{"formula": "PbCuCrS3", "sg": "P-3", "xc": "ML-r²SCAN+rVV10", "shear modulus [GPa]": 32.0}